Estimated by a model fitted to DFT

| Crystal | Method | Work of separation [J/m²] |
|---|---|---|
| monoclinic MoO2(10-1)/D022 NbGa3(101) | ML-r2SCAN+rVV10 | 2.53 |